{"compound": "NdBi2O4F", "space_group": "P4/mmm, No. 123", "method": "ML-r²SCAN shifted to the HSE06 gap", "static electronic birefringence": 0.087}
{"compound": "InFeCu4SiTe7", "space_group": "Aea2", "method": "ML-r²SCAN+rVV10 shifted to the HSE06 gap", "static electronic birefringence": 0.155}
{"compound": "Rb6PbBr8", "space_group": "R-3, No. 148", "method": "ML-r²SCAN shifted to the HSE06 gap + SOC", "static electronic birefringence": 0.0050}
{"compound": "LaAuSe3SBr2", "space_group": "Pmna", "method": "ML-r²SCAN shifted to the HSE06 gap", "static electronic birefringence": 0.30}
{"compound": "Se3S2", "space_group": "Cc, No. 9", "method": "ML-r²SCAN+rVV10 shifted to the HSE06 gap", "static electronic birefringence": 0.41}
{"compound": "CaZnGe2As4", "space_group": "I-4, No. 82", "method": "ML-r²SCAN shifted to the HSE06 gap", "static electronic birefringence": 0.132}
{"compound": "HgBi4P4S", "space_group": "R3m, No. 160", "method": "ML-r²SCAN+rVV10 shifted to the HSE06 gap", "static electronic birefringence": 0.28}
{"compound": "ZnFe2P2O9", "space_group": "C2, No. 5", "method": "ML-r²SCAN+U shifted to the HSE06 gap", "static electronic birefringence": 0.044}
{"compound": "YCoMnO5", "space_group": "C2/c, No. 15", "method": "ML-r²SCAN+U shifted to the HSE06 gap", "static electronic birefringence": 0.159}
{"compound": "Li4GdSbO6", "space_group": "C2, No. 5", "method": "ML-r²SCAN shifted to the HSE06 gap", "static electronic birefringence": 0.042}
{"compound": "Mg3Co2O7", "space_group": "Cmc21", "method": "ML-r²SCAN+U shifted to the HSE06 gap", "static electronic birefringence": 0.121}
{"compound": "Zr5Sn5O14", "space_group": "P4_2/m, No. 84", "method": "ML-r²SCAN+U shifted to the HSE06 gap", "static electronic birefringence": 0.076}
{"compound": "K2Co(SO4)F3", "space_group": "P21/c", "method": "ML-r²SCAN+U shifted to the HSE06 gap", "static electronic birefringence": 0.101}
{"compound": "Th3Te14Pb5Au6", "space_group": "P3_221, No. 154", "method": "ML-r²SCAN shifted to the HSE06 gap + SOC", "static electronic birefringence": 0.156}
{"compound": "Li4Mo5O17", "space_group": "P-1, No. 2", "method": "ML-r²SCAN shifted to the HSE06 gap", "static electronic birefringence": 0.104}
{"compound": "Sr2VWO6", "space_group": "C2/m, No. 12", "method": "ML-r²SCAN+U shifted to the HSE06 gap", "static electronic birefringence": 0.73}
{"compound": "GdInWO6", "space_group": "P-31c", "method": "ML-r²SCAN shifted to the HSE06 gap", "static electronic birefringence": 0.073}
{"compound": "BaSrAuSb", "space_group": "P4/nmm, No. 129", "method": "ML-r²SCAN shifted to the HSE06 gap", "static electronic birefringence": 0.064}
{"compound": "LiCuFeSnS4", "space_group": "Pc, No. 7", "method": "ML-r²SCAN shifted to the HSE06 gap", "static electronic birefringence": 0.142}
{"compound": "CaO2", "space_group": "P2/c, No. 13", "method": "ML-r²SCAN shifted to the HSE06 gap", "static electronic birefringence": 0.156}
{"compound": "KNaTl2I8", "space_group": "I-4", "method": "ML-r²SCAN+rVV10 shifted to the HSE06 gap", "static electronic birefringence": 0.060}
{"compound": "BaMoP2O7", "space_group": "P-1, No. 2", "method": "ML-r²SCAN+U shifted to the HSE06 gap", "static electronic birefringence": 0.043}
{"compound": "BaMg2TiSi2O10", "space_group": "P21/m", "method": "ML-r²SCAN+U shifted to the HSE06 gap", "static electronic birefringence": 0.080}
{"compound": "NaDyP4O12", "space_group": "P1", "method": "ML-r²SCAN shifted to the HSE06 gap", "static electronic birefringence": 0.0184}
{"compound": "Y3Fe2Bi3P8O32", "space_group": "P-1, No. 2", "method": "ML-r²SCAN shifted to the HSE06 gap + SOC", "static electronic birefringence": 0.047}
{"compound": "V5SbO15", "space_group": "P4/n", "method": "ML-r²SCAN+rVV10 shifted to the HSE06 gap", "static electronic birefringence": 0.193}
{"compound": "RbCu2TaS4", "space_group": "P2_1, No. 4", "method": "ML-r²SCAN shifted to the HSE06 gap", "static electronic birefringence": 0.141}
{"compound": "Fr2NaGaP2", "space_group": "C2/m, No. 12", "method": "ML-r²SCAN+rVV10 shifted to the HSE06 gap", "static electronic birefringence": 0.227}
{"compound": "Al3VO7", "space_group": "R3, No. 146", "method": "ML-r²SCAN shifted to the HSE06 gap", "static electronic birefringence": 0.042}
{"compound": "NpH3CAsO5", "space_group": "P-1, No. 2", "method": "ML-r²SCAN+rVV10 shifted to the HSE06 gap", "static electronic birefringence": 0.113}
{"compound": "C16Br15IV4O2", "space_group": "P-1, No. 2", "method": "ML-r²SCAN+rVV10 shifted to the HSE06 gap", "static electronic birefringence": 0.221}
{"compound": "Rb6Li3Ag3Te4Se2", "space_group": "P-1, No. 2", "method": "ML-r²SCAN+rVV10 shifted to the HSE06 gap", "static electronic birefringence": 0.094}